## β-Ga$_{1.5}$Al$_{0.5}$O$_3$/β-Al$_{1.25}$In$_{0.25}$Ga$_{0.5}$O$_3$ (substrate: β-In$_{0.25}$Ga$_{1.75}$O$_3$(010))
an ML model of a dielectric-dependent hybrid + spin-orbit coupling results
remark: this method failed a lab check
valence band discontinuity ΔE$_v$ (positive if higher in β-Al$_{0.5}$Ga$_{1.5}$O$_3$): 0.23 eV